Machine-learning estimates, not calculations

According to estimated r2SCAN, the +1 state of the W interstitial in GaAs (zinc-blende) has a migration energy of 1.13 eV. At the ML-estimated r2SCAN level, interstitially diffusing Co, q = +1 in Al2O3 (θ-phase) shows a migration barrier of 0.29 eV. According to ML-predicted r2SCAN, S substituting O and migrating via a O vacancy carrying total charge +2 in ZrO2 (tetragonal) has a migration barrier of 1.49 eV.